Surrogate-model predictions

[ML-r²SCAN+rVV10] rhombohedral InSe(0001) on a trigonal SrMg2Bi2(0001) substrate: work of separation = 0.3 J/m²